Values estimated by a neural network for real and hypothetical materials (not simulated directly)

ML-r2SCAN+rVV10 run on rhombohedral indium monosulfide in R-3m, rhombohedral, (0001) surface, from the bulk band edges finished: E_vac − E_VBM = 5.98 eV
ML-HSE06 + SOC run on HgxCd1−xS (x = 0.5625)/InxGa1−xAs (x = 0.625) heterojunction, coherently strained to (110)-oriented GaAs (remark: this method failed a lab check) finished: ΔEc (In0.625Ga0.375As relative to Hg0.5625Cd0.4375S) = 0.59 eV
ML-r²SCAN run on tetragonal Sc2PtIn in I4/mmm, tetragonal, Pt_Sc–Sc_Pt double antisite, charge: 0 finished: site-exchange energy for two neighboring atoms = 2.34 eV
ML-r²SCAN run on NbNi3 on Si(111) finished: areal energy density of the interface = -0.17 J m-2
ML-r2SCAN+rVV10 with HSE06 band edges run on GeSb2Te4(0001) covered by KF(100) finished: ΔEv (KF relative to GeSb2Te4) = -3.35 eV
ML-HSE06 run on amorphous Ge27Si30Ga13Se30 (remark: a learned potential made the glass) finished: predicted bandgap without tail states = 1.87 eV
ML-r²SCAN run on tetragonal Sr2ScSi3Pt5 in P4_2/nnm, tetragonal finished: shear modulus = 41.4 GPa
ML-r2SCAN+rVV10 run on LiSbTe2 in Fd-3m finished: bulk modulus = 38.2 GPa
ML-r2SCAN+rVV10 with HSE06 band edges run on C2/c Nb2O5(111) on P2/c LaNbO4(010) finished: ΔEv (Nb2O5 relative to LaNbO4) = 0.24 eV
ML-r2SCAN+rVV10 run on Ga(010)/ML GaSe contact finished: unrelaxed separation energy per unit area = 0.27 J m-2
ML-HSE06 run on monoclinic sodium dimolybdate in C2/c, monoclinic finished: predicted band gap = 5.18 eV
an ML model of the study of adsorption in HSE06 (starting from r2SCAN's structures) run on tetragonal MoCrCo2 in P4/mmm, tetragonal, (102) surface finished: ΔE_H* (HSE06) = -0.96 eV